{"formula": "gadolinium tungstate (Gd2W3O12)", "sg": "P-421m", "xc": "ML-r²SCAN+U", "shear modulus [GPa]": 25.3}
{"formula": "YPd3Au4", "sg": "I4/mmm", "xc": "ML-r2SCAN meta-GGA", "shear modulus [GPa]": 37.8}
{"formula": "Be4Sn3Ge9", "sg": "P-1", "xc": "ML-r2SCAN meta-GGA", "shear modulus [GPa]": 51}
{"formula": "Cs4Cu3O2(BO3)", "sg": "P21/m", "xc": "ML-r²SCAN+U", "shear modulus [GPa]": 7.5}
{"formula": "Ni2PtGe4", "sg": "R-3m", "xc": "ML-r2SCAN meta-GGA", "shear modulus [GPa]": 53}
{"formula": "yttrium gallium borate (YGa3(BO3)4)", "sg": "R32", "xc": "ML-r2SCAN meta-GGA", "shear modulus [GPa]": 68}
{"formula": "Sr4Pd2Bi5", "sg": "P2/m", "xc": "ML-r²SCAN+rVV10", "shear modulus [GPa]": 16.7}
{"formula": "MgScCu2Ir8Pd10", "sg": "I4/m", "xc": "ML-r2SCAN meta-GGA", "shear modulus [GPa]": 91}
{"formula": "ScFe3Si4Ni4", "sg": "P4mm", "xc": "ML-r2SCAN meta-GGA", "shear modulus [GPa]": 73}
{"formula": "Nb4Al7Co12Si", "sg": "P6/mmm", "xc": "ML-DFT-LDA", "shear modulus [GPa]": 116}
{"formula": "Pd8AuIn2", "sg": "C2/m", "xc": "ML-r2SCAN meta-GGA", "shear modulus [GPa]": 43.3}
{"formula": "BaHf2Rh2", "sg": "I4/mmm", "xc": "ML-r2SCAN meta-GGA", "shear modulus [GPa]": 26.5}
{"formula": "Ni5Ga2SiB2", "sg": "P4/mbm", "xc": "ML-r2SCAN meta-GGA", "shear modulus [GPa]": 61}
{"formula": "Sr2VTi3O9", "sg": "P-3m1", "xc": "ML-r²SCAN+rVV10", "shear modulus [GPa]": 119}
{"formula": "BaSr3", "sg": "P4/mmm", "xc": "ML-r2SCAN meta-GGA", "shear modulus [GPa]": 6.2}
{"formula": "Ti4CrCuGe5", "sg": "Aem2", "xc": "ML-r2SCAN meta-GGA", "shear modulus [GPa]": 83}